ML estimates (not simulated directly).

- Si3PtRh in P-421m: ML-r2SCAN formation enthalpy -0.5 eV atom⁻¹
- orthorhombic MgMoB4 in Immm, no. 71: ML-r2SCAN+rVV10, quasi-harmonic to first order r2SCAN-calculated average linear thermal expansivity at room temperature 6 10⁻⁶/K
- orthorhombic Sr3Zr2O5S2 in Cmc2_1, no. 36: ML-r2SCAN effective mass of holes 1.4 m₀
- hexagonal Pd2TaRu3 in P6_3/mmc, no. 194: ML-r2SCAN formation enthalpy -0.1 eV atom⁻¹
- Hf2GaSiRu3 in R-3: ML-r2SCAN formation enthalpy -0.7 eV atom⁻¹
- rhombohedral BaLa2Al13Au in R-3, no. 148: ML-r2SCAN ħω_p 3.5 eV
- triclinic Sm9Sc6Co9Ge6As5 in P-1, no. 2: ML-r2SCAN modulus of elasticity in shear 54 GPa
- (001) orthorhombic ordered SnS0.5Se0.5 surface in Pmc2_1, no. 26: ML-r2SCAN+rVV10 specific surface energy 0.3 J/m2
- tetragonal Hf3Nb3MoC7 in P4/nmm, no. 129: ML-r2SCAN, quasi-harmonic to first order r2SCAN-calculated average linear thermal expansivity at room temperature 6 10⁻⁶/K
- SrCe2CoN4 in Cmcm: ML-r2SCAN effective mass of holes 5 m₀
- (11-20) trigonal Zn3Te2S surface in P3m1, no. 156: ML-r2SCAN E_vac − E_VBM 5.5 eV
- SrSn2As2(0001) (R-3m) grown on GeO2(100) (P4_2/mnm): ML-r2SCAN+rVV10 (remark: this method failed a lab check) W_sep 0.4 J/m2